Neural-network predictions:

With ML-r2SCAN+rVV10, we obtain for YSbTe in Pnma a valence-band hole effective mass of 0.33 m₀. With ML-r2SCAN+rVV10, we obtain for a neutral Al vacancy (VAl) in Cd2Al2S5 in R3m (under aluminum-rich conditions) a defect formation energy of 4.25 eV.